ML-r²SCAN gives BaAs5In7 [Imm2] an elastic modulus c33 of 79 GPa.

ML-r²SCAN predicts that Nb4V2Ni3S12 [C2/m] has an average phonon wavenumber of 244 cm⁻¹.

ML-r²SCAN gives Ce3ReP6 [P-3] a DOS(EF) (with SOC) of 0.82 per eV per atom.

ML-r²SCAN gives Sr3AlNiPt8 [Pmmm] an Im(ε) at 633 nm of 23.3.

ML-r²SCAN+rVV10 predicts that TlPrP2Se6 [P2_1/c] has a zero-point vibrational energy (ZPVE) of 30.8 meV atom⁻¹.

ML-r²SCAN predicts that Sr3Sc2O6(103) [I4/mmm] (from the bulk band edges) has an electron affinity of 0.55 eV.

ML-r²SCAN predicts that Ca5Sc2Cu7Si2 [Cm] has a longitudinal sound velocity of 4.83 km s⁻¹.

ML-r²SCAN gives MnAl6V3Ga2Fe4 [Pmc2_1] an unscreened free-electron (Drude) plasma energy of 1.91 eV.